A fitted model's guesses for materials that may not exist (not first-principles results).

crystal; space group; system; functional; remark; result
orthorhombic Hf4SeSN4; Immm; -; ML-G0W0 with spin-orbit coupling; -; estimated band-gap energy 2.59 eV
ZnxMg1−xSe (x = 0.4375)/InxGa1−xAs (x = 0.25) heterojunction on a (001) GaAs0.9375Sb0.0625 substrate; -; -; ML-HSE06 + spin-orbit coupling; this method failed a lab check; CBO (In0.25Ga0.75As relative to Zn0.4375Mg0.5625Se) -0.54 eV
CoGe (001) on a Ge (100) substrate; -; -; ML-r2SCAN+rVV10; this method failed a lab check; interfacial work of separation 2.83 J/m²
HfRh–Si (111) interface, with Ir segregation; -; -; ML-r2SCAN; -; interfacial energy -0.42 J/m²
tetragonal GeGa2; I4/mmm; Ga_Ge–Ge_Ga double antisite, charge: 0; ML-r2SCAN; -; energy cost of swapping two nearby atoms 0.19 eV
rhombohedral Tl2AgCoF6; R-3m; -; ML-r2SCAN+U; -; CBM effective mass 9.3 m0
a-Se59As41; -; -; ML-r2SCAN+D3; a learned potential made the glass; formation energy per atom -0.02 eV/atom
a-Si0.46N0.25H0.29 (mass density 2.464 g cm⁻³); -; -; ML-r2SCAN; a learned potential made the glass; total dielectric constant (electronic + ionic) 10.4
tetragonal Fe3CoB3(100); I41/amd; -; ML-r2SCAN; -; surface formation energy 2.71 J/m²
PbS (111)/KErS2 (0001); -; -; ML-r2SCAN+rVV10 with HSE06 band edges; 4f levels left out; VBO (PbS relative to KErS2) 1.70 eV
trigonal Rb4Y3N3Se8; P-3m1; -; ML-HSE06; -; estimated band-gap energy 1.55 eV
orthorhombic Ho7Mg16BRh2(001); P212121; -; ML-r2SCAN; -; workfunction 3.34 eV
S in Au at 800 K; -; -; ML-r2SCAN; -; Gibbs free energy of grain boundary segregation -0.65 eV
a-GeO2-TiO2-Y2O3 (24.3 mol% TiO2 and 5.8 mol% Y2O3, balance GeO2); -; -; ML-r2SCAN; a learned potential made the glass; estimated bandgap with tail states 3.43 eV
tetragonal Zn3RhPd2; P4/mmm; -; ML-r2SCAN; -; ΔEf -0.53 eV/atom
monoclinic LaLuSiO5; P21/c; -; ML-r2SCAN+U; -; CBM effective mass 2.13 m0
Si1−xGex (x = 0.65625)/GaAs heterojunction on a (001) GaP substrate; -; -; ML-HSE06 + spin-orbit coupling; this method failed a lab check; CBO (GaAs relative to Si0.34375Ge0.65625) 0.24 eV
orthorhombic ordered Sb2S2.5Se0.5(001); Pmmn; -; ML-r2SCAN; -; surface formation energy 0.11 J/m²
Hf12Cu5GeO31; P-1; -; ML-r2SCAN; -; mh 11.8 m0
Pt3Sn(111) on ZrO2(100) (polar orthorhombic hafnia structure); -; -; ML-r2SCAN+rVV10 with HSE06 band edges; -; Schottky barrier to the conduction band 1.85 eV
HfGa2 on ZnS(001); -; -; ML-r2SCAN; -; interfacial energy 0.35 J/m²
PrZnGeO; P4/nmm; (113) surface; ML-r2SCAN; -; workfunction 3.60 eV
IrGe–Ge (111) interface; -; -; ML-r2SCAN with HSE06 band edges; this method failed a lab check; Schottky barrier to the conduction band 0.71 eV
cubic MgCu2Ga; Fm-3m; -; ML-r2SCAN; -; electron-phonon resistivity at 300 K 6.1 uOhm cm
amorphous Si53La47 oxynitride with 9% N; -; -; ML-r2SCAN; a learned potential made the glass; estimated bandgap with tail states 3.88 eV
hexagonal CaAgSb; P63mc; -; ML-r2SCAN; -; compression modulus 55 GPa
Sr6Ge7Pt6Au3N; P3m1; (11-20) surface; ML-RPBE; -; RPBE adsorption energy of H -0.30 eV
InAs0.875P0.125/In0.3125Ga0.6875As on InP(001); -; -; ML-HSE06 + spin-orbit coupling; this method failed a lab check; VBO (InAs0.875P0.125 relative to In0.3125Ga0.6875As) 0.01 eV
In0.0625Al0.3125Ga0.625N/Al0.3125Ga0.6875N on GaN(0001); -; -; ML-HSE06 + spin-orbit coupling; this method failed a lab check; CBO (Al0.3125Ga0.6875N relative to In0.0625Al0.3125Ga0.625N) 0.19 eV
YAlO3 (001)/WSe2 (0001); -; -; ML-r2SCAN+rVV10 with HSE06 band edges; -; VBO (YAlO3 relative to WSe2) -2.28 eV
tetragonal TiNi6Cu; P4/mmm; -; ML-r2SCAN, from the Fermi surface; -; average plasma frequency 3.89 eV
Na2CuInS4; Pc; -; ML-r2SCAN+rVV10; -; estimated band-gap energy 0.20 eV